These calculated values have been blurred a little, so none is exact

[approximate hybrid DFT (HSE06)] zinc blende InP, N–Mg complex (N_P–Mg_In): complex binding energy for E_F at the VBM (positive = bound) = 0.52 eV
[approximate hybrid DFT (HSE06)] 4H-SiC (P63mc), C on Si's site next to F on C's site: complex binding energy for neutral defects (positive = bound) = 2.58 eV
[approximate hybrid DFT (HSE06)] diamond cubic Si, Te–Pt complex (Te_Si–Pt_Si): complex binding energy for (Pt_Si–Te_Si) (q = 0) formed from Pt_Si (q = -1) + Te_Si (q = +1) (positive = bound) = 1.65 eV
[approximate hybrid DFT (HSE06)] monoclinic ZrO2 (#14), vacancy–Al complex (v_O–Al_Zr): complex binding energy for (Al_Zr–v_O) (q = -1) formed from Al_Zr (q = -1) + v_O (q = 0) (positive = bound) = 0.15 eV
[approximate hybrid DFT (HSE06)] MgO (#225), vacancy–Na complex (v_Mg–Na_Mg): complex binding energy for (Na_Mg–v_Mg) (q = -1) formed from Na_Mg (q = -1) + v_Mg (q = 0) (positive = bound) = 0.7 eV